{"compound": "film of Ti3InN (100) [Pm-3m] on K2PtS2 (011) [Immm], coincidence cell 2", "method": "ML-r2SCAN+rVV10 with HSE06 band edges", "remark": "this method failed a lab check", "electron barrier [eV]": 0.44}
{"compound": "film of Nb3Au (111) [Pm-3n] on HfO2 (111) [Fm-3m], coincidence cell 2", "method": "ML-r2SCAN+rVV10 with HSE06 band edges", "remark": "this method failed a lab check", "electron barrier [eV]": 1.34}
{"compound": "P63/mmc Mg(10-10) on Fm-3m CdF2(110)", "method": "ML-r2SCAN+rVV10 with HSE06 band edges", "remark": "this method failed a lab check", "electron barrier [eV]": -0.07}
{"compound": "P6/mmm VB2(10-11) on P-3m1 SrMg2Sb2(0001), fit 2", "method": "ML-r2SCAN+rVV10 with HSE06 band edges", "remark": "this method failed a lab check", "electron barrier [eV]": 0.55}
{"compound": "film of ScPt (111) [Pm-3m] on SiO2 (001) [I-42d]", "method": "ML-r2SCAN+rVV10 with HSE06 band edges", "remark": "this method failed a lab check", "electron barrier [eV]": 2.65}
{"compound": "film of HoAs (100) [Fm-3m] on PbSe (100) [Fm-3m]", "method": "ML-r2SCAN+rVV10 with HSE06 band edges", "remark": "this method failed a lab check; 4f levels left out", "electron barrier [eV]": -0.14}
{"compound": "film of RuAl (110) [Pm-3m] on MgO (100) [Fm-3m], coincidence cell 2", "method": "ML-r2SCAN+rVV10 with HSE06 band edges", "remark": "this method failed a lab check", "electron barrier [eV]": 3.49}
{"compound": "Pm-3n V3Sn(110) on Fd-3m CoAl2O4(110)", "method": "ML-r2SCAN+rVV10 with HSE06 band edges", "remark": "this method failed a lab check", "electron barrier [eV]": 2.48}
{"compound": "P63/mmc Tl(0001) on I41/amd GdVO4(100)", "method": "ML-r2SCAN+rVV10 with HSE06 band edges", "remark": "this method failed a lab check; 4f levels left out", "electron barrier [eV]": 0.34}
{"compound": "film of Al (100) [Fm-3m] on LaOS (201) [Cmce]", "method": "ML-r2SCAN+rVV10 with HSE06 band edges", "remark": "this method failed a lab check", "electron barrier [eV]": 1.22}
{"compound": "film of Tm (0001) [P63/mmc] on Cu3VSe4 (110) [P-43m]", "method": "ML-r2SCAN+rVV10 with HSE06 band edges", "remark": "this method failed a lab check; 4f levels left out", "electron barrier [eV]": 0.51}
{"compound": "Fm-3m Pt(100) on Cc Cu2SiSe3(010)", "method": "ML-r2SCAN+rVV10 with HSE06 band edges", "remark": "this method failed a lab check", "electron barrier [eV]": 0.61}
{"compound": "film of Ru (10-10) [P63/mmc] on BaZrO3 (100) [Pm-3m], coincidence cell 2", "method": "ML-r2SCAN+rVV10 with HSE06 band edges", "remark": "this method failed a lab check", "electron barrier [eV]": 1.78}
{"compound": "film of MnPt (001) [P4/mmm] on InSb (110) [F-43m]", "method": "ML-r2SCAN+rVV10 with HSE06 band edges", "remark": "this method failed a lab check", "electron barrier [eV]": -0.31}
{"compound": "film of Sr (10-11) [P63/mmc] on AlF3 (11-20) [R-3c]", "method": "ML-r2SCAN+rVV10 with HSE06 band edges", "remark": "this method failed a lab check", "electron barrier [eV]": 1.77}
{"compound": "film of TiSi (001) [Pnma] on TlBr (110) [Pm-3m]", "method": "ML-r2SCAN+rVV10 with HSE06 band edges", "remark": "this method failed a lab check", "electron barrier [eV]": -0.11}
{"compound": "Fm-3m LaBi(100) on Fm-3m Li2S(110), fit 2", "method": "ML-r2SCAN+rVV10 with HSE06 band edges", "remark": "this method failed a lab check", "electron barrier [eV]": 1.49}
{"compound": "film of FeCo (110) [Pm-3m] on BaO2H2 (001) [P21/c]", "method": "ML-r2SCAN+rVV10 with HSE06 band edges", "remark": "this method failed a lab check", "electron barrier [eV]": 2.79}
{"compound": "film of Cu (111) [Fm-3m] on BaMg2As2 (10-11) [P-3m1]", "method": "ML-r2SCAN+rVV10 with HSE06 band edges", "remark": "this method failed a lab check", "electron barrier [eV]": 0.40}
{"compound": "film of Ag (110) [Fm-3m] on FeGa3 (101) [P42/mnm], coincidence cell 2", "method": "ML-r2SCAN+rVV10 with HSE06 band edges", "remark": "this method failed a lab check", "electron barrier [eV]": 0.45}
{"compound": "film of TiAl3 (001) [I4/mmm] on SnO (001) [P4/nmm]", "method": "ML-r2SCAN+rVV10 with HSE06 band edges", "remark": "this method failed a lab check", "electron barrier [eV]": -0.10}
{"compound": "film of ZrSi2 (010) [Cmcm] on BaS (100) [Fm-3m]", "method": "ML-r2SCAN+rVV10 with HSE06 band edges", "remark": "this method failed a lab check", "electron barrier [eV]": 0.37}
{"compound": "film of NbO (110) [Pm-3m] on Rb2PtS2 (011) [Immm]", "method": "ML-r2SCAN+rVV10 with HSE06 band edges", "remark": "this method failed a lab check", "electron barrier [eV]": 0.36}
{"compound": "film of HfRu (100) [Pm-3m] on Rb2O (100) [Fm-3m]", "method": "ML-r2SCAN+rVV10 with HSE06 band edges", "remark": "this method failed a lab check", "electron barrier [eV]": 1.98}
{"compound": "Fm-3m TiN(100) on I-42m Cu2ZnSiTe4(001)", "method": "ML-r2SCAN+rVV10 with HSE06 band edges", "remark": "this method failed a lab check", "electron barrier [eV]": 0.09}
{"compound": "Pm-3m ZrRu(100) on Fm-3m Li2S(111)", "method": "ML-r2SCAN+rVV10 with HSE06 band edges", "remark": "this method failed a lab check", "electron barrier [eV]": 1.05}
{"compound": "film of CuAu3 (110) [Pm-3m] on CaF2 (111) [Fm-3m]", "method": "ML-r2SCAN+rVV10 with HSE06 band edges", "remark": "this method failed a lab check", "electron barrier [eV]": 3.78}
{"compound": "film of TbAs (100) [Fm-3m] on HgI2 (001) [P42/nmc]", "method": "ML-r2SCAN+rVV10 with HSE06 band edges", "remark": "this method failed a lab check; 4f levels left out", "electron barrier [eV]": 0.03}
{"compound": "Pa-3 CuS2(110) on P3221 SiO2(01-11), fit 2", "method": "ML-r2SCAN+rVV10 with HSE06 band edges", "remark": "this method failed a lab check", "electron barrier [eV]": 4.20}
{"compound": "film of PdAs2 (100) [Pa-3] on InSb (110) [F-43m]", "method": "ML-r2SCAN+rVV10 with HSE06 band edges", "remark": "this method failed a lab check", "electron barrier [eV]": -0.10}
{"compound": "Im-3m Na(110) on P63/mmc YSF(10-10)", "method": "ML-r2SCAN+rVV10 with HSE06 band edges", "remark": "this method failed a lab check", "electron barrier [eV]": 0.06}
{"compound": "film of ZrN (100) [Fm-3m] on MgMoN2 (0001) [P63/mmc], coincidence cell 3", "method": "ML-r2SCAN+rVV10 with HSE06 band edges", "remark": "this method failed a lab check", "electron barrier [eV]": 1.32}